Neural-network predictions (not simulated directly)

compound & symmetry & functional & remark & highest zone-center phonon [cm-1] \\
\hline
tetragonal CaGd$_2$Te$_4$ & I-42d, #122 & ML-r²SCAN & without LO-TO splitting & 161 \\
RbSH & P21/m & ML-r²SCAN & without LO-TO splitting & 2721 \\
monoclinic Mg$_8$In$_7$WF$_{40}$ & C2, #5 & ML-r²SCAN & without LO-TO splitting & 598 \\
cubic Ti$_8$BSb$_7$ & Fm-3m, #225 & ML-r²SCAN & without LO-TO splitting & 520 \\
triclinic Ca$_4$YVS$_7$ & P1, #1 & ML-r2SCAN+rVV10 & without LO-TO splitting & 332 \\
monoclinic Li$_2$SeO$_4$·H$_2$O & P2$_1$, #4 & ML-r²SCAN & without LO-TO splitting & 3706 \\
CaFe2O4-type strontium yttrium oxide & - & ML-PBE0 & without LO-TO splitting & 626 \\
Cs2NaVCl6 & Fm-3m & ML-r2SCAN+U+rVV10 & without LO-TO splitting & 315 \\